Estimated by a model fitted to DFT

With estimated r2SCAN+rVV10, we obtain for a Lu (0001) (P6₃/mmc)/Rb₂PtS₂ (011) (Immm) stack (remark: this method failed a lab check: work of separation) a work of separation per unit area of 1.2 J m-2.
Calculations on Cmcm NbB(010) on Pm-3m CsPbF3(110) with estimated r2SCAN+rVV10 (remark: this method failed a lab check: work of separation) yield a work of separation per unit area of 1.2 J m-2.
With estimated r2SCAN+rVV10, we obtain for an Au (111) (Fm3̄m)/TaRu (101) (P4/mmm) stack a work of separation per unit area of 3.3 J m-2.
With estimated r2SCAN+rVV10, we obtain for a LaMg₂ (100) (Fd3̄m)/SrS₂ (112) (I4/mcm) stack (remark: this method failed a lab check: work of separation) a work of separation per unit area of 2.1 J m-2.